ML estimates for possibly hypothetical materials.

At the ML-r²SCAN+U level, LuTeO₄ in P2/c, monoclinic (temperature: 300 K) shows a ρc_v of 2.53 MJ/(m³ K).

According to ML-r²SCAN, BaSnTeIF in P4/nmm has an energy separation between the two highest valence bands of 0.223 eV.

At the ML-r²SCAN level, NiGa₂Sn₂ in C2/m, monoclinic shows a maximum spin moment within an atomic sphere of 0.34 Bohr magnetons.

According to ML-r²SCAN, Zr₄GaSb in P4/mcc, tetragonal has a universal anisotropy factor AU of 0.162.

At the ML-r²SCAN+rVV10 level, rhombohedral Ga₂O₃(0001) with a tetragonal Hf₃Si₂(100) overlayer shows an interface dipole Δ of -0.26 eV.

According to ML-r²SCAN, Th₁₄ScGePd₂Pt₆ in Imm2, orthorhombic has a Pugh's ratio B/G of 3.44.

At the ML-r²SCAN level, Ca2Si2Ga3 in P-31m shows a longitudinal wave velocity of 5.27 km s⁻¹.

According to ML-r²SCAN, ScRhAs in Pnma, orthorhombic has a first moment of the normalized phonon density of states of 173 cm-1.

At the ML-r²SCAN + SOC level, Ba₈P₃NBr₄ in R3̄m, rhombohedral shows a SOC-induced conduction-band spin splitting of 0.0 meV.

According to ML-r²SCAN+rVV10, BAlS₂ in I4/mcm, tetragonal has a D(EF) of 0.0596 per eV per atom.

According to ML-r²SCAN, Y12ZrPd9Au2 in P-3m1 has an imaginary part of the interband dielectric function at 1.5 eV of 12.9.

According to ML-r²SCAN, Ba3MgIr12 in P4/mmm has a ħω_p,min of 1.70 eV.

According to ML-r²SCAN+rVV10 shifted to the HSE06 gap, FrNaCu₂B₄ in I222, orthorhombic has a linear absorption coefficient (direct transitions, 589 nm) of 8.2 per μm.

At the ML-r²SCAN level, Ni₅PtAl₆ in Immm, orthorhombic shows a C_abs/V of a small sphere in water (400–700 nm) of 19.1 μm²/μm³.

At the ML-r²SCAN+U level, Mg₂(PoO₃)F₂ in Pnma, orthorhombic shows a C11 of 158 GPa.

At the ML-r²SCAN level, NaGaSbH in P3m1 shows an E_CB2 − E_CB1 of 1.27 eV.

At the ML-r²SCAN level, HTaO₃ in Pnma, orthorhombic shows an estimated slope of Eg versus the natural logarithm of volume of -2.15 eV.

According to ML-r²SCAN, the Ca₄GeTe₅(011̄5) surface in R3̄m, rhombohedral has an estimated forbidden gap width at the crystal surface of 1.83 eV.

At the ML-r²SCAN shifted to the HSE06 gap + SOC level, Tl₅BiTe₄ in C2/m, monoclinic shows a birefringence in the long-wavelength limit of 0.221.

According to ML-r²SCAN+rVV10, the Zn₄S₃Se(100) surface in P4̄3m, cubic (from the bulk band edges) has an electron affinity of 3.36 eV.

At the ML-r²SCAN+rVV10 level, O₁₀H₁₇N₃PbS₂ in P1̄, triclinic shows a conduction-band density-of-states effective mass of 2.09 mₑ.

At the ML-r²SCAN+rVV10 level, Ba2CdSbP in P21/m shows an estimated spin-orbit-corrected direct band-gap energy of 0.77 eV.

At the ML-r²SCAN+rVV10 with HSE06 band edges level, the fcc Al(110)/triclinic HfZrO₄(101) [baddeleyite (-101)] contact (remark: this method failed a lab check) shows an EF − Ev at the interface of 4.41 eV.

At the ML-r²SCAN level, Tb2HfO5 in Pnma shows a Young modulus of 188 GPa.